{"formula": "In0.6875Ga0.3125As0.5Sb0.5/In0.625Ga0.375As0.625P0.375 on GaSb(001)", "xc": "ML-HSE06 + spin-orbit coupling", "remark": "this method failed a lab check", "conduction-band edge of In0.625Ga0.375As0.625P0.375 above that of In0.6875Ga0.3125As0.5Sb0.5 [eV]": -0.10}
{"formula": "Ti5O (2 0 1) surface", "sg": "C2/m", "xc": "ML-r²SCAN", "specific surface energy [J/m2]": 2.14}
{"formula": "α-Ta (100)/cubic SrO (100) stack", "xc": "ML-r2SCAN+rVV10 with HSE06 band edges", "remark": "this method failed a lab check", "electron Schottky barrier [eV]": 0.30}
{"formula": "LaSc0.5Al0.5O3/Ba0.5Pb0.5Zr0.5Ge0.5O3 on Ba0.5Pb0.5TiO3(001)", "xc": "an ML model of a dielectric-dependent hybrid + spin-orbit coupling", "remark": "this method failed a lab check", "conduction-band edge of Ba0.5Pb0.5Zr0.5Ge0.5O3 above that of LaAl0.5Sc0.5O3 [eV]": -1.46}
{"formula": "Cd0.8125Zn0.1875Se/Si on InP(001)", "xc": "ML-HSE06 + spin-orbit coupling", "remark": "this method failed a lab check", "valence-band edge of Zn0.1875Cd0.8125Se above that of Si [eV]": -0.76}
{"formula": "TlLiCsF3", "sg": "P6222", "xc": "ML-r2SCAN and r2SCAN+rVV10", "static relative permittivity": 10.9}
{"formula": "Au(001) on Ga-ended Ti2GaC(0001) (211 MAX structure)", "xc": "ML-r2SCAN+rVV10", "remark": "this method failed a lab check", "ideal work of separation [J/m2]": 2.76}
{"formula": "non-crystalline Ta29.1O67.4N3.5", "xc": "ML-r2SCAN+rVV10", "remark": "a learned potential made the glass", "density [g/cm3]": 7.67}
{"formula": "Ta5NbW4", "sg": "P4/mmm", "xc": "ML-r²SCAN", "predicted band gap [eV]": 0.00}
{"formula": "Ba3Hf on amorphous HfO2", "xc": "ML-r²SCAN", "remark": "a learned potential made the glass", "unrelaxed work of separation [J/m2]": 2.58}
{"formula": "Eu2CBi (2 0 -1) surface", "sg": "P2/m", "xc": "an ML model of the study of adsorption in HSE06 (starting from r2SCAN's structures)", "CO adsorption energy (HSE06) [eV]": -0.78}
{"formula": "monolayer Bi2Se3 on a Sb (01-12) electrode", "xc": "ML-r2SCAN+rVV10 with HSE06 band edges", "remark": "this method failed a lab check", "electron Schottky barrier [eV]": -0.73}
{"formula": "Pd4Ba3Si4 (0 3 1) surface", "sg": "Immm", "xc": "ML-r²SCAN", "work function Φ [eV]": 2.90}
{"formula": "Ir19Si8Ge4", "sg": "C2", "xc": "ML-r²SCAN", "predicted band gap [eV]": 0.00}
{"formula": "amorphous S75Mg25 oxide", "xc": "ML-r2SCAN+rVV10", "remark": "a learned potential made the glass", "E [GPa]": 45.3}
{"formula": "Pbcn Rh2O3(100) on R-3c LaAlO3(01-12), fit 3", "xc": "ML-r2SCAN+rVV10 with HSE06 band edges", "valence-band edge of Rh2O3 above that of LaAlO3 [eV]": 0.43}